Predictions of a model fitted to DFT for real and hypothetical materials (not simulated directly):

Formula & Space group & Theory & Free-carrier plasma frequency [eV] \\
\hline
SrZr6Pb & Pm-3n & ML-r²SCAN & 2.95 \\